Predictions of a model fitted to DFT for materials that may not exist (not simulated directly):

[ML-r²SCAN] Mn3Co2Te15 in C2/m: lead of parallel spins over the best other order = -7 meV per magnetic atom